Surrogate-model predictions

A defect pair of an interstitial Cu atom and Y on the B site in BN (space group #216) was studied in estimated hybrid DFT (HSE06), where its binding energy (positive if they attract) (Fermi level at the conduction band's bottom) equals 1.17 eV.